Surrogate-model predictions

estimated HSE06 gives a complex of a C_O substitution and tellurium in place of one oxygen atom in α-Al2O3 (R-3c) a fixed-charge binding energy (q = 0) of 1.85 eV. ML-predicted HSE06 gives Te on Ge's site next to interstitial C in diamond-cubic Ge (Fd-3m) (remark: shallow levels aren't counted) a position of the +1/0 level above the VBM of 0.47 eV.